We used a machine-learned model to estimate what the named method would give for every value below; these are not calculations or measurements. Some random noise has been added.

Turning to a nitrogen–aluminum defect pair (N_i–Al_Zn) in zinc blende ZnS, the estimated HSE06 hybrid DFT binding energy (positive if they attract) (between neutral defects) amounts to 3.2 eV.
System: a substitutional bromine impurity at the carbon site paired with a substitutional oxygen impurity at the carbon site in 4H-silicon carbide (P63mc, #186); functional: estimated HSE06 hybrid DFT; binding energy Eb (neutral pair from neutral constituents, > 0 is attractive): 0.76 eV.
The binding energy (neutral pair from neutral constituents, > 0 is attractive) that estimated HSE06 hybrid DFT assigns to O on N's site next to interstitial B in h-BN (P63/mmc) is 2.51 eV.
What does estimated HSE06 hybrid DFT give for the binding energy (positive if they attract) (between neutral defects) of a Fe_i-Ni_Ti pair in rutile TiO2 (P4_2/mnm, #136)? 3.5 eV.
In the estimated HSE06 hybrid DFT description of 1L-WS2 containing Sr at a site normally held by W and one Nb atom adsorbed on the sheet as nearest neighbours (remark: all defects neutral), the defect-pair binding energy is about 6.6 eV.
In the case of Ag on Ga's site next to As on N's site in wurtzite GaN (P63mc), the binding energy (positive if they attract) (between neutral defects) from estimated HSE06 hybrid DFT is about 1.2 eV.
System: a pair made of a Ru-for-La substitution and a Cl-for-O substitution in hexagonal lanthanum oxide (P-3m1); functional: estimated HSE06 hybrid DFT; complex binding energy (neutral pair from neutral constituents, positive if bound): about 1.4 eV.
Density functional theory with estimated HSE06 hybrid DFT puts the E_bind (> 0 is attractive) for neutral pair from neutral constituents for Cl on O's site next to interstitial Pd in cubic Y2O3 (Ia-3) at 0.6 eV.
Estimated HSE06 hybrid DFT predicts the association energy (neutral pair from neutral constituents, positive = bound) for the hydrogen–nitrogen complex (H(S)–Nᵢ) in 2H-tungsten(IV) sulfide to be about 3.5 eV.
Result for a Mn–Nb defect pair (Mnᵢ–Nb_Al) in corundum (Al₂O₃), estimated HSE06 hybrid DFT level, pairing energy (energy cost of separating the pair) for neutral defects: 2.05 eV.
At the estimated HSE06 hybrid DFT level, the complex binding energy (neutral defects, positive if bound) for the C_i-Fe_i associate in rutile tin(IV) oxide is 2.08 eV.
The Eb for neutral defects (positive = bound) obtained with estimated HSE06 hybrid DFT for the (V_O–Cl_i) defect complex in Cu2O (Pn-3m) is 1.64 eV.
For a system consisting of F incorporated on the O sublattice neighboring Hf at an interstitial site in beta-Ga2O3 (C2/m), the estimated HSE06 hybrid DFT binding energy Eb (neutral defects, positive = bound) is about -1.36 eV.
Density functional theory with estimated HSE06 hybrid DFT puts the binding energy E_b for neutral pair from neutral constituents (positive means attraction) for a pair made of a tin substitutional on indium and the titanium interstitial in zinc-blende InP at 0.2 eV.
With exchange and correlation described by estimated HSE06 hybrid DFT, the binding energy (positive if they attract) (between neutral defects) for a vacancy of Si next to Mn on Si's site in 3C-SiC (F-43m) is 1.0 eV.
Based on estimated HSE06 hybrid DFT, the binding energy of the complex (energy released on pairing) for neutral pair from neutral constituents for the (S<sub>Te</sub> + Cl<sub>i</sub>) complex in cubic ZnTe is estimated at 0.3 eV.
Here the binding energy of the complex for neutral pair from neutral constituents (> 0 is attractive) for a pair made of a scandium interstitial defect and a fluorine interstitial defect in tetragonal germanium dioxide is given by estimated HSE06 hybrid DFT as 5.02 eV.
